Machine-learning estimates, not calculations

cubic Mo(110)/cubic Na(110) junction / estimated r²SCAN+rVV10 / work of separation per unit area 1.49 J m-2
Cu3Au(111) in contact with Mo5Si3(101) / estimated r²SCAN+rVV10 (remark: this method has passed no lab check, and failed one on pairs that react) / interface separation energy 3.27 J m-2
I41/amd Sn(100) on Pbam Ca2SnO4(111) / estimated r²SCAN+rVV10 (remark: this method failed a lab check: work of separation) / work of separation per unit area 0.83 J m-2
tetragonal In(101)/tetragonal CdSnAs2(110) junction / estimated r²SCAN+rVV10 (remark: this method failed a lab check: work of separation) / work of separation per unit area 0.8 J m-2
orthorhombic Ir3Si4(100)/tetragonal Zr3Te(100) junction / estimated r²SCAN+rVV10 / work of separation per unit area 3.47 J m-2
cubic ScPt(110)/hexagonal PtSb(10-10) junction / estimated r²SCAN+rVV10 / work of separation per unit area 2.16 J m-2
Ba(110) on Ta2C(01−12) (anti-CdI2 structure) / estimated r²SCAN+rVV10 (remark: this method has passed no lab check, and failed one on pairs that react) / interface separation energy 1.76 J m-2
cubic YZn(110)/cubic InAs(110) junction / estimated r²SCAN+rVV10 (remark: this method failed a lab check: work of separation) / work of separation per unit area 1.88 J m-2
Pd(111) on MoB2(01−12) (rhombohedral MoB2 structure) / estimated r²SCAN+rVV10 (remark: this method has passed no lab check, and failed one on pairs that react) / interface separation energy 3.95 J m-2
P6/mmm TaB2(10-11) on P-4m2 CdZnTe2(001) [zincblende (100)] / estimated r²SCAN+rVV10 (remark: this method failed a lab check: work of separation) / work of separation per unit area 1.01 J m-2
hexagonal Sr(0001)/cubic InTe(100) junction / estimated r²SCAN+rVV10 / work of separation per unit area 1.49 J m-2
tetragonal NbIr(110)/cubic LaSn3(110) junction / estimated r²SCAN+rVV10 / work of separation per unit area 2.95 J m-2
Ru(0001) in contact with LaAlO3(11−20) / estimated r²SCAN+rVV10 (remark: this method failed a lab check: a work of adhesion's change between two substrates) / interface separation energy 1.46 J m-2
P63/m PrBr3(10-10) on R-3m RbPrSe2(10-11) / estimated r²SCAN+rVV10 / work of separation per unit area 0.33 J m-2
P63/mmc Mg(0001) on Cmcm CaAg(010) / estimated r²SCAN+rVV10 / work of separation per unit area 1.1 J m-2
cubic PrMg(110)/cubic YbIn(110) junction / estimated r²SCAN+rVV10 / work of separation per unit area 2 J m-2
cubic Cu(111)/rhombohedral NiCl2(0001) junction / estimated r²SCAN+rVV10 (remark: this method failed a lab check: work of separation) / work of separation per unit area 0.37 J m-2
cubic YN(100)/tetragonal ZnSb2O6(100) junction / estimated r²SCAN+rVV10 / work of separation per unit area 1.68 J m-2
P63/mcm Zr5Ge3(10-10) on Pnma Ca3AsN(100) / estimated r²SCAN+rVV10 (remark: this method failed a lab check: work of separation) / work of separation per unit area 1.58 J m-2
Be(0001) in contact with α-cristobalite-type SiO2(111) / estimated r²SCAN+rVV10 (remark: this method failed a lab check: a work of adhesion's change between two substrates) / interface separation energy 0.52 J m-2
I4/mcm AgAuF4(100) on P4/nmm TmOI(001) / estimated r²SCAN+rVV10 / work of separation per unit area 0.25 J m-2
orthorhombic CuTe(001)/hexagonal Pd2Si(10-10) junction / estimated r²SCAN+rVV10 / work of separation per unit area 0.94 J m-2
I4/mmm Sr2TiO4(001) on Fm-3m KCl(100) / estimated r²SCAN+rVV10 / work of separation per unit area 0.34 J m-2
Pm-3m LaCd(111) on Fm-3m YSe(100) / estimated r²SCAN+rVV10 / work of separation per unit area 1.03 J m-2
cubic V(100)/tetragonal K2MgH4(001) junction / estimated r²SCAN+rVV10 (remark: this method failed a lab check: work of separation) / work of separation per unit area 0.45 J m-2
cubic CoSi2(111)/tetragonal MoO2(101) junction / estimated r²SCAN+rVV10 / work of separation per unit area 2.08 J m-2
SnSe(010) [Cmcm]/tetragonal ThSiO4(110) junction / estimated r²SCAN+rVV10 / work of separation per unit area 0.42 J m-2
cubic ErMg(100)/rhombohedral BiI3(0001) junction / estimated r²SCAN+rVV10 (remark: this method failed a lab check: work of separation) / work of separation per unit area 1.91 J m-2
orthorhombic BaPd(010)/cubic Co(111) junction / estimated r²SCAN+rVV10 / work of separation per unit area 1.7 J m-2
cubic Pd(111)/orthorhombic PdF4(010) junction / estimated r²SCAN+rVV10 (remark: this method failed a lab check: work of separation) / work of separation per unit area 2.12 J m-2
P-3m1 Ti2O(10-10) on Pm-3m LaMg(111) / estimated r²SCAN+rVV10 / work of separation per unit area 2.85 J m-2
cubic ThRh3(110)/cubic C(110) junction / estimated r²SCAN+rVV10 (remark: this method failed a lab check: work of separation) / work of separation per unit area 4.73 J m-2